Surrogate-model predictions

At the estimated HSE06 level, a missing W atom beside a Cl_S substitution in 2H-WS2 in P63/mmc shows a binding energy (positive if they attract) (Cl_S(+1) + v_W(-1) → Cl_S–v_W(0)) of 1.78 eV.
According to ML-HSE06, a single Nb atom replacing B and a single Na atom replacing B on neighbouring sites in h-BN in P63/mmc has a binding energy for E_F pinned at the conduction band's bottom of 0.44 eV.
According to ML-HSE06, Ge at a La site paired with a Cu atom at an interstitial site in hexagonal La2O3 has a defect-pair binding energy for Ge_La(-1) + Cu_i(+1) → Ge_La–Cu_i(0) of 0.91 eV.
According to surrogate HSE06, As occupying one N site in the first coordination shell of the Na_i defect in wurtzite GaN has a complex binding energy for total charge +1 of 0.26 eV.